Formula	Space group	Theory	Result
triclinic Co5CrO12	P-1, #2	ML-HSE06 hybrid DFT	electronic permittivity 7.8
monoclinic RbTlGeS3	P2/c, #13	ML-r2SCAN and r2SCAN+rVV10	electronic permittivity 4.9
triclinic Tl2Te2O7	P1, #1	ML-r2SCAN meta-GGA	electronic permittivity 5.0
triclinic Zn4H17C12	P-1, #2	ML-HSE06 hybrid DFT	electronic permittivity 3.1
monoclinic GdBiTe3	P21, #4	ML-r2SCAN and r2SCAN+rVV10	electronic permittivity 13
tetragonal Mg4MnO4S	I-4, #82	ML-r2SCAN+rVV10 and HSE06	electronic permittivity 3.2
rhombohedral PuZnPO	R-3m, #166	ML-HSE06 hybrid DFT	electronic permittivity 9
monoclinic K2BeSiS4	C2/c, #15	ML-r2SCAN meta-GGA	electronic permittivity by r2SCAN 3.8
BeSnSiO5	C2/c	ML-HSE06 hybrid DFT	electronic permittivity 3.1
triclinic C12H11N3O3	P-1, #2	ML-HSE06 hybrid DFT	electronic permittivity 3.0
orthorhombic CuGeO3	Pmma, #51	ML-PBEsol+U	electronic permittivity 4.0
rhombohedral Tb(SO3)F	R3, #146	ML-r2SCAN meta-GGA	electronic permittivity 2.7